Estimates, from a fitted model

ML-estimated band gap [eV]
MgCa2O3: 6.83
Yb7H11O5: 1.39
YHSeO5: 5.02
Zn0.95Ba0.05O: 3.17
GdCl3O12: 6.82
SrNa6O4: 3.80
Te0.1Se0.9O2: 3.75
Pb0.52Ba0.48O1.968: 2.17
FeAsS3: 1.13
K0.2Tl1.8S: 1.15
CsAgBr0.08Cl1.92: 3.97
LaB3Ni4O10: 3.76
CuMgCr4S8: 1.47
Rb2BiAgBr6 (#225): 2.09
CGeIr (F-43m): 1.06
AgBiF4: 4.12
GdWBrO4: 3.56
Cs0.02K0.98InTe2: 1.82
FeSb6S3N6O34: 2.80
CrCs(PS3)2: 1.85
TeIrSn: 0.65
HfH5Br3O5: 4.09
Ag3As0.8Sb0.2Se3: 1.80
TiCoSb0.98Fe0.02: 0.97